Machine-learning estimates for real and hypothetical materials

Crystal & Functional & Remark & Static dielectric constant \\
\hline
non-crystalline zinc indium aluminum oxide (In/(Zn+In+Al) = 0.14, Al/(Zn+In+Al) = 0.07) & ML-r2SCAN & a learned potential made the glass & 13 \\
non-crystalline TiTaAlOx (Ti:Ta:Al = 51:34:15) & ML-r2SCAN & a learned potential made the glass & 21 \\
non-crystalline Zr-Si-Sr-O-N (cation ratio Zr:Si:Sr = 65:19:16, N/(N+O) = 0.33) & ML-r2SCAN & a learned potential made the glass & 20 \\
non-crystalline SiTiPZrOx (Si:Ti:P:Zr = 59:19:19:3) & ML-r2SCAN & a learned potential made the glass & 5.7 \\
non-crystalline Si-Al-Ca-O-N (cation ratio Si:Al:Ca = 66:22:12, N/(N+O) = 0.75) & ML-r2SCAN & a learned potential made the glass & 9 \\
amorphous Zr93Ti7 oxide & ML-r2SCAN & a learned potential made the glass & 24 \\
non-crystalline Hf-Si-La-O-N (cation ratio Hf:Si:La = 51:27:22, N/(N+O) = 0.35) & ML-r2SCAN & a learned potential made the glass & 19 \\
non-crystalline Ge–Sb–Se (17 at.% Ge, 2 at.% Sb and 81 at.% Se) & ML-r2SCAN & a learned potential made the glass & 8 \\
amorphous Ir72Ti15Nb13 oxide & ML-r2SCAN & a learned potential made the glass & 17 \\
non-crystalline BHfSiOx (B:Hf:Si = 61:30:9) & ML-r2SCAN & a learned potential made the glass & 7.3 \\
non-crystalline In-Ga-Zn-O (cation ratio In:Ga:Zn = 55:23:22) & ML-r2SCAN & a learned potential made the glass & 15 \\
non-crystalline Si-Al-O-N (cation ratio Si:Al = 95:5, N/(N+O) = 0.64) & ML-r2SCAN & a learned potential made the glass & 7.1 \\